Machine-learning estimates for possibly hypothetical materials

When Li2Mo3Se4 [P-1] is calculated with ML-r²SCAN, the effective mass of electrons is 1.42 m0.